Machine-learning estimates, not calculations

4H-SiC in P6₃mc, phosphorus on the silicon site complexed with a vacant silicon site (P_{Si}–Va_{Si}); ML-predicted HSE06; binding energy of the complex (P_{Si}⁺ + Va_{Si}²⁻ → (P_{Si}-Va_{Si})⁻, positive = bound): 1.23 eV